Estimates for ideal, clean interfaces

When Hf5Te4(100) (I4/m) on top of Na3OCl(110) (Pm-3m) is calculated with estimated r2SCAN+rVV10 (remark: this method failed a lab check: work of separation), the work of separation is 0.24 J/m².

When P-3m1 SrMg2Bi2(0001) on I4/mmm KAgO(101) is calculated with estimated r2SCAN+rVV10, the work of separation is 0.67 J/m².

We ran estimated r2SCAN+rVV10 on P42/mnm GeO2(110) on F-43m TiCoSb(110) and found that its work of separation is 1.47 J/m².

When Cr(110) (Im-3m) on top of BeTe(110) (F-43m) is calculated with estimated r2SCAN+rVV10 (remark: this method failed a lab check: work of separation), the work of separation is 1.86 J/m².